Estimated by a model fitted to DFT

With ML-HSE06, we obtain for Re substituting for Zn directly beside an interstitial Co atom in InGaZnO4 in P2/m (an ordered alloy) a stabilization energy of the pair in Re_Zn(+1) + Co_i(+1) + 2 e⁻ → Re_Zn–Co_i(0) of 0.11 eV.
Calculations on a nearest-neighbor pair of an extra, interstitial Co atom and Mg at a Be site in bromellite (BeO) with ML-predicted HSE06 yield a binding energy of the pair in charge state 0 of 0.69 eV.
Calculations on the first-neighbour pair formed by K at an interstitial site and the Ni interstitial in bixbyite Y2O3 with estimated HSE06 yield a binding energy for all-neutral constituents of 0.55 eV.
With ML-HSE06, we obtain for the Be_Ga-C_i complex in zinc-blende GaP a binding energy when E_F lies at the valence band's top of 1.92 eV.
With ML-estimated HSE06, we obtain for a nearest-neighbor pair of an oxygen interstitial and a Zn_Ge substitution in SiGe, ordered as zinc blende (the real alloy is random) a complex binding energy for total charge -2 of 0.07 eV.
Calculations on Mg on Ga's site next to interstitial N in zinc-blende GaAs in F-43m with ML-estimated HSE06 yield a binding energy in the neutral charge state of 1.08 eV.
Calculations on a Mg atom at an interstitial site beside Y at a Mg site in rock-salt MgO with estimated HSE06 yield a binding energy (positive if they attract) (Y_Mg(0) + Mg_i(0) → Y_Mg–Mg_i(0)) of 0.91 eV.
Calculations on Ga replacing a Si atom paired with a Cl atom at an interstitial site in diamond cubic Si with surrogate HSE06 yield a binding energy of the 0 complex of 0.76 eV.